Output of a DFT surrogate for materials that may not exist (not first-principles results).

At the ML-HSE06 + SOC level, a MgTe0.375S0.625/Ge0.0625Si0.9375 heterostructure, pseudomorphic on GaAs(001) (remark: this method failed a lab check) shows a barrier height for electrons going from MgS0.625Te0.375 to Si0.9375Ge0.0625 of -0.90 eV. According to ML-DFT (r2SCAN), NdRbO2 (neodymium rubidium oxide) [#166] (remark: 4f levels left out) has a predicted band gap of 3.86 eV.